Neural-network predictions for materials that may not exist (not calculations)

orthorhombic zinc silicon arsenide (#21) (at 300 K) was studied in ML-r²SCAN+rVV10, where its lattice thermal diffusivity equals 11.4 mm²/s. Within ML-DFT (r2SCAN), MgSeO4 (Pnma) (at 300 K) is found to have a lattice thermal diffusivity of 1.33 mm²/s. Within ML-DFT (r2SCAN), monoclinic RbMgAlP2 (#14) (at 300 K) is found to have a lattice thermal diffusivity of 2.43 mm²/s. Ba2SrGe2O7 (P-421m) (at 300 K) was studied in ML-DFT (r2SCAN), where its lattice thermal diffusivity equals 0.60 mm²/s. monoclinic Ba2SSe4 (#11) (at 300 K) was studied in ML-r²SCAN+rVV10, where its lattice thermal diffusivity equals 0.79 mm²/s. monoclinic BaSc2CoS5 (#8) (at 300 K) was studied in ML-DFT (r2SCAN), where its lattice thermal diffusivity equals 1.08 mm²/s. monoclinic Cs2Cu3P4O12F4 (#14) (at 300 K) was studied in ML-DFT (r2SCAN), where its lattice thermal diffusivity equals 0.41 mm²/s. Within ML-r²SCAN+U, orthorhombic HoO(NO3) (#39) (at 300 K) is found to have a lattice thermal diffusivity of 0.93 mm²/s. triclinic Dy3CuSnS7 (#1) (at 300 K) was studied in ML-DFT (r2SCAN), where its lattice thermal diffusivity equals 0.61 mm²/s. Within ML-DFT (r2SCAN), tetragonal ordered Hf0.25Ti0.75O2 (#121) (at 300 K) is found to have a lattice thermal diffusivity of 0.98 mm²/s. Within ML-DFT (r2SCAN), orthorhombic sodium germanate (#36) (at 300 K) is found to have a lattice thermal diffusivity of 2.17 mm²/s. trigonal CsNaCeBr6 (#163) (at 300 K) was studied in ML-r²SCAN+rVV10, where its lattice thermal diffusivity equals 0.357 mm²/s. Ca2RaZrO6 (P21/c) (at 300 K) was studied in ML-DFT (r2SCAN), where its lattice thermal diffusivity equals 0.76 mm²/s. Within ML-DFT (r2SCAN), orthorhombic Rb3Na10Tl2P5 (#59) (at 300 K) is found to have a lattice thermal diffusivity of 0.50 mm²/s. Within ML-r²SCAN+U, rhombohedral InCrF6 (#148) (at 300 K) is found to have a lattice thermal diffusivity of 2.71 mm²/s. HgZnS2 (Cm) (at 300 K) was studied in ML-DFT (r2SCAN), where its lattice thermal diffusivity equals 0.75 mm²/s. SbO(PO4) (C2/c) (at 300 K) was studied in ML-DFT (r2SCAN), where its lattice thermal diffusivity equals 3.26 mm²/s. Within ML-r²SCAN+rVV10, rhombohedral Rb4ZnP2 (#166) (at 300 K) is found to have a lattice thermal diffusivity of 1.02 mm²/s. Within ML-r²SCAN+rVV10, cubic Ca4P2Te (#227) (at 300 K) is found to have a lattice thermal diffusivity of 2.87 mm²/s. Within ML-DFT (r2SCAN), triclinic La2TiCrO8 (#2) (at 300 K) is found to have a lattice thermal diffusivity of 0.95 mm²/s. Within ML-r²SCAN+rVV10, orthorhombic ordered Mg0.5Cd0.5S (#31) (at 300 K) is found to have a lattice thermal diffusivity of 5.1 mm²/s. Within ML-r²SCAN+rVV10, orthorhombic LiScUSe4 (#74) (at 300 K) is found to have a lattice thermal diffusivity of 2.63 mm²/s. Within ML-DFT (r2SCAN), MgZn2O3 (P63mc) (at 300 K) is found to have a lattice thermal diffusivity of 13.0 mm²/s. monoclinic Ba8Fe2Ru2O13 (#12) (at 300 K) was studied in ML-r²SCAN+U, where its lattice thermal diffusivity equals 1.45 mm²/s.